Note: every value here is a machine-learned estimate of the named method's result; none was calculated or measured. Some random noise has been added.

Checked the ML-r²SCAN relaxed separation work for MgB2 (10-11) covered first with 8.7 atoms of B per square nanometre and then with Cu (001) (remark: not checked against measurements) and got about 2.77 J m⁻².
For TiN (001) on BaO-terminated BaTiO3 (001) with H at 0.44 monolayer coverage trapped beneath the film (remark: this method failed a lab check: a work of adhesion's change between two substrates), we find the ML-r²SCAN+rVV10 relaxed separation work (lower of the values for leaving the impurity on the film or on the substrate) to be 0.4 J m⁻².
Checked the ML-r²SCAN interfacial work of separation (both surfaces relaxed, impurity retained by the one that binds it more strongly) for the RuAl (110)/β-gallia-structured Al2O3 (100) interface after the addition of Mg at 0.12 monolayer coverage (remark: not checked against measurements) and got 0.44 J m⁻².
The ML-r²SCAN+rVV10 value of the interfacial work of separation for a layer of Ag (111) on a substrate of ZrN (001) with 5.7 S atoms per square nanometre sandwiched between them (remark: this method has passed no lab check, and failed one on pairs that react) is about 1.4 J m⁻².
ML-r²SCAN+rVV10 | Sn (100) deposited over B at 7.9 atoms per nm² on CaF2 (111) (remark: this method failed a lab check: a work of adhesion's change between two substrates) | relaxed film-substrate work of separation | 0.3 J m⁻²
We report the ML-r²SCAN+rVV10 separation energy per unit area (after relaxation, impurity kept on the side that minimizes the energy) for an overlayer of Rh (111) on LiGaO2 (010) with N at an areal density of 6.2 nm^-2 at the buried interface (remark: this method failed a lab check: a work of adhesion's change between two substrates) as about 1.2 J m⁻².
Within ML-r²SCAN+rVV10, the relaxed film-substrate work of separation for the Cd (0001)/Mo-terminated SrMoO3 (001) interface with F at a dose of 6.4e14 cm^-2 (remark: this method has passed no lab check, and failed one on pairs that react) comes to 0.47 J m⁻².
ML-r²SCAN+rVV10 predicts the interfacial work of separation for Rh (001)/AlF3 (10-10) with 5.0e14 Zr atoms per square centimetre between film and substrate (remark: this method failed a lab check: a work of adhesion's change between two substrates) to be 1.2 J m⁻².
The predicted relaxed work of separation for the Cu (111)/WO3 (010) interface with 1/4 ML of C (remark: this method failed a lab check: a work of adhesion's change between two substrates), using ML-r²SCAN+rVV10, is 0.83 J m⁻².
The ML-r²SCAN result for the relaxed adhesion energy (work per area to split the interface, minimized over which surface keeps the impurity) of TiAl (101) deposited over 0.96 ML of Cr on ZrO2-terminated BaZrO3 (001) (remark: not checked against measurements) is 1.8 J m⁻².
The ML-r²SCAN+rVV10 prediction for the relaxed separation energy per unit area of the Mo (110)/C-terminated W2C (110) boundary decorated with Mg at 5.0 atoms per nm² (remark: this method has passed no lab check, and failed one on pairs that react) is 2.8 J m⁻².
Estimated relaxed work of separation (impurity left on the energetically preferred surface) for the Cu (001)/ZrN (001) boundary decorated with 9.5 C atoms per square nanometre (remark: not checked against measurements) (ML-r²SCAN): 1.37 J m⁻².
We consider Pb (111) on MgO (110) with Cr at 0.57 monolayer coverage where the two meet (remark: not checked against measurements), for which the ML-r²SCAN impurity-modified work of separation is 0.9 J m⁻².
